- CsK2H27C18O24 (Pmmm): ML-r2SCAN+rVV10 predicted bandgap energy 3.20 eV
- Ti₃Ga contact to α-Ga₂O₃(0001): ML-r2SCAN with HSE06 band edges (remark: this method failed a lab check) barrier height ΦBn -0.08 eV